Predictions of a model fitted to DFT for materials that may not exist (not calculations):

Compound & Method & Remark & Work of separation per unit area [J m-2] \\
\hline
film of trigonal SnSe$_2$(0001) on cubic SrMg(100) & ML-r2SCAN+rVV10 & this method failed a lab check & 2.75 \\
Fm-3m Pt(111) on P-62m Pd2Si(10-10), fit 3 & ML-r2SCAN+rVV10 & this method failed a lab check & 3.94 \\
film of bcc Nb(100) on PuBr3-type DyCl$_3$(001) & ML-r2SCAN+rVV10 & this method failed a lab check & 0.74 \\
film of fcc Pd(111) on rhombohedral YOF(0001) & ML-r2SCAN+rVV10 & this method failed a lab check & 0.57 \\
P63/mcm Nb5N6(0001) on R-3m RbSmO2(0001) & ML-r2SCAN+rVV10 & this method failed a lab check & 0.55 \\
film of hexagonal LiO(10-10) on tetragonal K$_2$PdCl$_4$(201) & ML-r2SCAN+rVV10 & this method failed a lab check & 0.27 \\
film of TiSi2-type RuAl$_2$(001) on β-BaCu$_4$S$_3$(010) & ML-r2SCAN+rVV10 & this method failed a lab check & 1.12 \\
film of cubic NbC(100) on bcc K(110) & ML-r2SCAN+rVV10 & this method failed a lab check & 0.63 \\
Pm-3n Nb3Ge(110) on Fm-3m LaN(100) & ML-r2SCAN+rVV10 & this method failed a lab check & 2.71 \\
film of α-Cr$_2$O$_3$(01-12) on cubic Ir(111), fit 3 & ML-r2SCAN+rVV10 & this method failed a lab check & 2.34 \\
P63/mmc InSe(0001) on P-6m2 WC(10-10), fit 2 & ML-r2SCAN+rVV10 & this method failed a lab check & 0.36 \\
Fd-3m YPt2(100) on F-43m GaAs(110), fit 2 & ML-r2SCAN+rVV10 & this method failed a lab check & 1.89 \\